# A fitted model's guesses

Within ML-r2SCAN+rVV10, C₁₀H₁₃Cl₂N in Fdd2, orthorhombic is found to have a hole effective mass along c of 6.5 mₑ.
sodium tantalum telluride (Na₃TaTe₄) in Pmn2₁, orthorhombic was studied in ML-r2SCAN+rVV10, where its hole effective mass along c equals 1.21 mₑ.
terbium cobalt gallium sulfide (Tb₃CoGaS₇) in P2₁, monoclinic was studied in ML-DFT-r2SCAN, where its hole effective mass along c equals 3.9 mₑ.
Tl₂SBr₄Cl₂ in I4/mmm, tetragonal was studied in ML-r2SCAN+rVV10, where its hole effective mass along c equals 1.71 mₑ.
barium gallium arsenide (BaGaAs) in P3m1, trigonal was studied in ML-DFT-r2SCAN, where its hole effective mass along c equals 0.39 mₑ.
Within ML-DFT-r2SCAN, thulium molybdenum oxide (TmMoO₄) in C2/c, monoclinic is found to have a hole effective mass along c of 3.2 mₑ.
sodium hafnium gallium oxide (Na₂Hf₅Ga₂O₁₄) in Pbcm, orthorhombic was studied in ML-DFT-r2SCAN, where its hole effective mass along c equals 5.4 mₑ.
radium strontium manganese sulfide (RaSr₂MnS₄) in Cmcm, orthorhombic was studied in ML-r2SCAN+rVV10, where its hole effective mass along c equals 2.10 mₑ.